Surrogate-model predictions

{"formula": "gallium monoarsenide", "case": "Cl-Se pair (ClAs–SeAs)", "xc": "surrogate HSE06", "binding energy (positive if they attract) (Fermi level at mid-gap) [eV]": -0.35}
{"formula": "rutile SnO2", "sg": "P42/mnm", "case": "C on O's site next to Ta on Sn's site", "xc": "estimated HSE06", "binding energy (positive if they attract) (C_O(+4) + Ta_Sn(+1) → C_O–Ta_Sn(+5)) [eV]": -1.1}
{"formula": "4H-carborundum", "case": "S-H pair (S_Si–H_i)", "xc": "ML-predicted HSE06", "binding energy (positive if they attract) (S_Si(+2) + H_i(+1) → S_Si–H_i(+3)) [eV]": -0.74}
{"formula": "ceria (cerium(IV) oxide)", "case": "Li-Li pair (LiCe–LiCe)", "xc": "ML-HSE06", "binding energy (positive if they attract) (Li_Ce(-1) + Li_Ce(-1) → Li_Ce–Li_Ce(-2)) [eV]": 1.22}